Properties predicted by machine learning for possibly hypothetical materials (not calculations).

With ML-r²SCAN, we obtain for GaTi3 (space group P63/mmc, hexagonal) a bulk modulus of 124 GPa.
With ML-r²SCAN, we obtain for Cu3Sc (space group P63/mmc, hexagonal) a CIE 1976 lightness of 75.6.
With ML-r²SCAN+rVV10, we obtain for Ta2AgF12 (space group P-1, triclinic) an elastic constant C33 of 40 GPa.
Calculations on MnHf4S8 (space group R-3m, rhombohedral) with ML-r²SCAN yield an atomization energy per atom of 5.70 eV/atom.